Machine-learning estimates, not calculations

Q: What does estimated r²SCAN+rVV10 give for a LaPb₃(111) (Pm3̄m)/Ge(111) (Fd3̄m) stack (remark: this method failed a lab check: work of separation)?
A: The work of separation is 1.64 J/m².

Task: estimate the estimated r²SCAN+rVV10 result for a Co₂MnSi(110) (Fm3̄m)/NbAs₂(001) (C2/m) stack.
Answer: work of separation 3.14 J/m²

Q: What does estimated r²SCAN+rVV10 give for a Sb(0001) (R3̄m)/NaLuS₂(0001) (R3̄m) stack (remark: this method failed a lab check: work of separation)?
A: The work of separation is 0.33 J/m².

Q: What does estimated r²SCAN+rVV10 give for Pm-3m AuZn(100) on P4/nmm TaMoN(001)?
A: The work of separation is 2.14 J/m².

Q: What does estimated r²SCAN+rVV10 give for a Pd₂Si(101̄0) (P6̄2m)/In(101) (I4/mmm) stack?
A: The work of separation is 2.05 J/m².

Q: What does estimated r²SCAN+rVV10 give for a HfH₂(112) (I4/mmm)/SiO₂(101) (P4₁2₁2) stack (remark: this method failed a lab check: work of separation)?
A: The work of separation is 2.48 J/m².

Q: What does estimated r²SCAN+rVV10 give for an Au(111) (Fm3̄m)/Nb₃Sn(110) (Pm3̄n) stack?
A: The work of separation is 4.1 J/m².

Task: estimate the estimated r²SCAN+rVV10 result for a Mg₂GeO₄(111) (Fd3̄m)/AgCoO₂(0001) (P6₃/mmc) stack.
Answer: work of separation 1.91 J/m²